Estimates, from a fitted model

# ML-estimated bandgap [eV]; ML-estimated formation enthalpy [eV/atom]; ML-estimated thermal conductivity [W/(m K)]
KCuB₅O₉ = 3.01 -2.43 4.11
In0.8Lu1.2O3 = 3.99 -3.11 8.4
CdCu₃Si₄O₁₂ = 3.15 -2.27 3.67
chromium lead strontium oxide (CrPb₀.₉Sr₀.₁O₄) = 2.30 -1.67 1.58
barium lanthanum cobalt oxide (BaLa₂CoO₅) = 2.17 -3.02 1.80
Hf3GeO8 (Pbcn) = 5.58 -3.38 4.37
Tl₂SiSe₀.₇S₂.₃ = 2.12 -0.60 0.447
CsCoCO₃F = 3.87 -1.91 1.62